Machine-learning estimates, not calculations

Calculations on the complex formed by a Ni interstitial and a B dopant on a Ti site in antiferrodistortive strontium titanium trioxide with ML-estimated hybrid DFT (HSE06) yield a complex binding energy (positive if bound) for Fermi energy at mid-gap of 0.83 eV.
With estimated hybrid DFT (HSE06), we obtain for the complex formed by a Te vacancy and a Zr dopant on a Cd site in CdTe (cadmium(II) telluride) a complex binding energy (positive if bound) for (Zr$_\text{Cd}$–V$_\text{Te}$)$^{0}$ from Zr$_\text{Cd}^{0}$ + V$_\text{Te}^{0}$ of 0.56 eV.
Calculations on the complex formed by an Y dopant on a Zr site and a Sn dopant on a Zr site in baddeleyite (zirconium(IV) oxide) with estimated hybrid DFT (HSE06) yield a complex binding energy (positive if bound) for (Sn$_\text{Zr}$–Y$_\text{Zr}$)$^{3-}$ from Sn$_\text{Zr}^{2-}$ + Y$_\text{Zr}^{-}$ of -0.27 eV.
With ML-predicted hybrid DFT (HSE06), we obtain for Be on B's site next to interstitial Cl in h-BN in P63/mmc a complex binding energy (positive if bound) for (Be$_\text{B}$–Cl$_\text{i}$)$^{2-}$ from Be$_\text{B}^{-}$ + Cl$_\text{i}^{-}$ of 0.06 eV.
With ML-hybrid DFT (HSE06), we obtain for the complex formed by La on the O site and a B dopant on an Al site in rhombohedral lanthanum aluminium oxide a complex binding energy (positive if bound) for (B$_\text{Al}$–La$_\text{O}$)$^{+}$ from B$_\text{Al}^{0}$ + La$_\text{O}^{+}$ of 1.92 eV.
Calculations on the complex formed by a C interstitial and a F dopant on an O site in α-tin(II) oxide in P4/nmm, #129 with surrogate hybrid DFT (HSE06) yield a complex binding energy (positive if bound) for neutral pair from neutral constituents of 0.29 eV.
Calculations on the complex formed by a La dopant on a Hf site and a Ba dopant on a Hf site in ferroelectric orthorhombic hafnium(IV) oxide with estimated hybrid DFT (HSE06) yield a complex binding energy (positive if bound) for (Ba$_\text{Hf}$–La$_\text{Hf}$)$^{-}$ from Ba$_\text{Hf}^{0}$ + La$_\text{Hf}^{-}$ of 0.29 eV.
Calculations on the complex formed by an In vacancy and a Ga dopant on a P site in InP (indium monophosphide) with ML-hybrid DFT (HSE06) yield a complex binding energy (positive if bound) for Fermi energy at the valence band edge of 3.47 eV.